Estimates for ideal, clean interfaces

{"formula": "rhombohedral Ni3S2(10-11) on a cubic InSb(100) substrate", "xc": "ML-r2SCAN+rVV10", "remark": "this method failed a lab check: work of separation", "W_sep [J/m²]": 0.8}
{"formula": "monoclinic Hf2Te(001) on a c-BN(110) substrate", "xc": "ML-r2SCAN+rVV10", "remark": "this method failed a lab check: work of separation", "W_sep [J/m²]": 1.1}
{"formula": "trigonal Te(10-10) on a tetragonal Ba2ZnN2(001) substrate", "xc": "ML-r2SCAN+rVV10", "W_sep [J/m²]": 0.6}
{"formula": "pyrite-type RuSe2(100) on a cubic BaSnO3(100) substrate", "xc": "ML-r2SCAN+rVV10", "W_sep [J/m²]": 0.8}
{"formula": "perovskite LaLuO3(001) on an anti-bixbyite Mg3P2(110) substrate", "xc": "ML-r2SCAN+rVV10", "W_sep [J/m²]": 1.8}
{"formula": "fluorite-type PrH2(111) on a monoclinic CuAl(001) substrate", "xc": "ML-r2SCAN+rVV10", "W_sep [J/m²]": 1.9}
{"formula": "P63/m Si3N4(10-10) on P63/mmc AgCoO2(0001)", "xc": "ML-r2SCAN+rVV10", "W_sep [J/m²]": 1.8}
{"formula": "trigonal Co2AlSi2(11-20) on a cubic RbBr(100) substrate", "xc": "ML-r2SCAN+rVV10", "remark": "this method failed a lab check: work of separation", "W_sep [J/m²]": 0.3}
{"formula": "Fm-3m BaF2(110) on Fd-3m ZnGa2O4(100)", "xc": "ML-r2SCAN+rVV10", "W_sep [J/m²]": 1}
{"formula": "tetragonal FePt(001) on a fcc Pt(100) substrate", "xc": "ML-r2SCAN+rVV10", "W_sep [J/m²]": 6.5}
{"formula": "rhombohedral HgIn(11-20) on a bcc V(100) substrate", "xc": "ML-r2SCAN+rVV10", "W_sep [J/m²]": 2.8}
{"formula": "hexagonal VP(10-10) on a wurtz-stannite AgCd2GaS4(100) substrate", "xc": "ML-r2SCAN+rVV10", "remark": "this method failed a lab check: work of separation", "W_sep [J/m²]": 0.8}
{"formula": "C15 ZrW2(100) on a tetragonal NbAs(001) substrate", "xc": "ML-r2SCAN+rVV10", "W_sep [J/m²]": 4.5}
{"formula": "CuAu(101) on Ta-ended TaN(10−11) (tungsten carbide structure)", "xc": "ML-r2SCAN+rVV10", "remark": "this method has passed no lab check, and failed one on pairs that react", "W_sep [J/m²]": 3.5}
{"formula": "AgMg(110) coating on TiSi(001)", "xc": "ML-r2SCAN+rVV10", "remark": "this method has passed no lab check, and failed one on pairs that react", "W_sep [J/m²]": 1.9}
{"formula": "Sr(001) coating on CoSi2(111)", "xc": "ML-r2SCAN+rVV10", "remark": "this method has passed no lab check, and failed one on pairs that react", "W_sep [J/m²]": 2}
{"formula": "Pm-3m ZrRu(111) on Pnma MoO3(100)", "xc": "ML-r2SCAN+rVV10", "remark": "this method failed a lab check: work of separation", "W_sep [J/m²]": 4}
{"formula": "Fd-3m Ge(110) on Pnma SrTa2O6(100)", "xc": "ML-r2SCAN+rVV10", "W_sep [J/m²]": 1}
{"formula": "monoclinic CuAl(10-1) on a cubic Ca(100) substrate", "xc": "ML-r2SCAN+rVV10", "W_sep [J/m²]": 2.2}
{"formula": "rock-salt InTe(111) on a cubic ScS(100) substrate", "xc": "ML-r2SCAN+rVV10", "W_sep [J/m²]": 0.9}
{"formula": "Fm-3m PbS(100) on R-3m RbYS2(0001)", "xc": "ML-r2SCAN+rVV10", "W_sep [J/m²]": 0.2}
{"formula": "orthorhombic Ru5Si3(110) on an orthorhombic BaMgF4(010) substrate", "xc": "ML-r2SCAN+rVV10", "remark": "this method failed a lab check: work of separation", "W_sep [J/m²]": 0.8}
{"formula": "orthorhombic BaMgF4(010) on a spinel ZnCr2O4(110) substrate", "xc": "ML-r2SCAN+rVV10", "W_sep [J/m²]": 0.9}
{"formula": "orthorhombic CuTe(001) on a trigonal Ta2C(0001) substrate", "xc": "ML-r2SCAN+rVV10", "W_sep [J/m²]": 2}